ML estimates for materials that may not exist (not first-principles results)

At the ML-r2SCAN level, HoFePb [F-43m, cubic] shows a CIELAB lightness of 73.1.

At the ML-r2SCAN+rVV10 level, LiTi3Se6 [P-3m1, trigonal] shows a CIELAB lightness of 66.6.

According to ML-r2SCAN, Rb2Ni3P3PdSe [I4/mmm, tetragonal] has a CIELAB lightness of 67.6.

At the ML-r2SCAN level, La12Si5Bi [Immm] shows a CIELAB lightness of 77.1.

At the ML-r2SCAN level, ScAu3Sn2 [P-3m1, trigonal] shows a CIELAB lightness of 86.6.

According to ML-r2SCAN, NaCd13 [Fm-3c, cubic] has a CIELAB lightness of 90.7.

According to ML-r2SCAN, Y3Si2Ir3 [P63/mcm, hexagonal] has a CIELAB lightness of 75.0.

According to ML-r2SCAN, Ge2Ir3Pd3 [Pmmm, orthorhombic] has a CIELAB lightness of 83.0.

At the ML-r2SCAN level, ScGa3Si3Ni5 [P4mm, tetragonal] shows a CIELAB lightness of 75.1.

At the ML-r2SCAN level, YSr2Ga2Ge2 [Immm] shows a CIELAB lightness of 72.0.

According to ML-r2SCAN+rVV10, Bi6AsTe5 [C2/m, monoclinic] has a CIELAB lightness of 91.7.

According to ML-r2SCAN, Hf2AuGe [R-3m, rhombohedral] has a CIELAB lightness of 74.0.

At the ML-r2SCAN level, Cr3Co3B8 [Pmm2, orthorhombic] shows a CIELAB lightness of 78.3.

According to ML-r2SCAN, Lu5NiPb3 [P63/mcm] has a CIELAB lightness of 75.6.

According to ML-r2SCAN, YScAl4Ir3Pt3 [P63mc, hexagonal] has a CIELAB lightness of 77.5.

According to ML-r2SCAN, Sr2IrRh3Ga4 [P-4m2, tetragonal] has a CIELAB lightness of 81.4.

According to ML-r2SCAN, FeTcC [P4/nmm, tetragonal] has a CIELAB lightness of 80.6.

At the ML-r2SCAN level, NbCo2Zn [P4/mmm, tetragonal] shows a CIELAB lightness of 78.2.

According to ML-r2SCAN, Sc5PdCu4 [P4/mmm, tetragonal] has a CIELAB lightness of 68.3.

At the ML-r2SCAN level, Ca5ZnAu2 [I4/mcm, tetragonal] shows a CIELAB lightness of 88.1.

According to ML-r2SCAN, InHf6N4 [Cmcm, orthorhombic] has a CIELAB lightness of 77.6.

According to ML-r2SCAN, Ca8Au2Mg [Imm2, orthorhombic] has a CIELAB lightness of 85.9.

At the ML-r2SCAN level, CaRhSn2 [P21/m] shows a CIELAB lightness of 73.8.

At the ML-r2SCAN level, Y2RhIn [P4/mmm, tetragonal] shows a CIELAB lightness of 73.9.

At the ML-r2SCAN level, Sr2Al6CoNi [Pmn21, orthorhombic] shows a CIELAB lightness of 78.0.

According to ML-r2SCAN, Ca3Pd2Ga9 [Immm, orthorhombic] has a CIELAB lightness of 81.8.

According to ML-r2SCAN, Ba2Ga3Al [Cm, monoclinic] has a CIELAB lightness of 80.6.

According to ML-r2SCAN, BaTeCuAs2 [I-4m2, tetragonal] has a CIELAB lightness of 68.4.

According to ML-r2SCAN, Sr3In6Ni3Ir2Rh [P4/nmm, tetragonal] has a CIELAB lightness of 81.2.

According to ML-r2SCAN, Zn16GePd2PtW [Pnma, orthorhombic] has a CIELAB lightness of 83.3.

At the ML-r2SCAN level, ScPtGaSi [C2/m, monoclinic] shows a CIELAB lightness of 77.6.

According to ML-r2SCAN, Zn2Pt4AlSb3 [P-4m2, tetragonal] has a CIELAB lightness of 75.5.